Learned estimates of DFT results (not first-principles results).

Formula  Symmetry  Theory  Static k value
orthorhombic VInFe$_{2}$P$_{6}$Rh$_{2}$O$_{24}$  Ima2  ML-r2SCAN+U and HSE06  9.7
rhombohedral Ca$_{4}$Se$_{3}$S  R3m  ML-DFT (r2SCAN)  6.15